Estimates, from a fitted model

ML-estimated bandgap [eV]
Rb3PW3O13: 3.34
Li3Rb3Se8Zn5: 2.82
Cs1.96Rb0.04IrCl6: 1.64
NiS1.9012O0.0588: 0.46
V2CaCl2O11: 2.88
AuBr9Sb9 (P21/c): 1.32
Sc0.2Y0.8N: 1.52
SmP2MnO8: 3.95
EuTaO4: 4.40
Mg2Ge0.9Rh0.1: 0.68
RbLaP4O12: 7.80
GeBiTe3: 0.15
Ga2CdMg4Se8: 2.70
Sn0.3Ge0.7Se: 1.00
TmRbSe2: 3.19
SrHf0.18Ti0.82O3: 3.27